{"formula": "magnesium silicon phosphide", "sg": "I4̄2d, No. 122", "xc": "ML-r2SCANh", "remark": "without LO-TO splitting", "highest Γ-point phonon frequency [cm⁻¹]": 489}
{"formula": "Ra2InNbO6", "sg": "Fm-3m", "xc": "ML-PBEsol", "remark": "without LO-TO splitting", "highest Γ-point phonon frequency [cm⁻¹]": 768}
{"formula": "Sr7CaP4O16F4", "sg": "P-1", "xc": "ML-r²SCAN", "remark": "without LO-TO splitting", "highest Γ-point phonon frequency [cm⁻¹]": 1079}
{"formula": "AgInGeSe4", "sg": "I-4", "xc": "ML-r2SCAN+rVV10", "remark": "without LO-TO splitting", "highest Γ-point phonon frequency [cm⁻¹]": 270}
{"formula": "CeN₆Na₃U₂", "sg": "C2/m, No. 12", "xc": "ML-r2SCAN+rVV10", "remark": "without LO-TO splitting", "highest Γ-point phonon frequency [cm⁻¹]": 611}
{"formula": "Ba2CaC6O6N6", "sg": "R-3", "xc": "ML-r²SCAN", "remark": "without LO-TO splitting", "highest Γ-point phonon frequency [cm⁻¹]": 1591}
{"formula": "calcium chromate", "sg": "P2₁/c, No. 14", "xc": "ML-r²SCAN", "remark": "without LO-TO splitting", "highest Γ-point phonon frequency [cm⁻¹]": 994}
{"formula": "CH₅N₅O", "sg": "Fdd2, No. 43", "xc": "ML-r2SCAN+rVV10", "remark": "without LO-TO splitting", "highest Γ-point phonon frequency [cm⁻¹]": 3473}